Properties predicted by machine learning for possibly hypothetical materials (not simulated directly).

ScTaIn2 in P63/mmc, (10-10) surface by ML-r2SCAN -> r²SCAN adsorption energy of F -2.4 eV
VPt₇ intermetallic in I4/mmm, (114) face by an ML model of the study of adsorption in HSE06+D4 (starting from r2SCAN's structures) -> hydrogen adsorption energy E_ads at the HSE06-D4 level -0.8 eV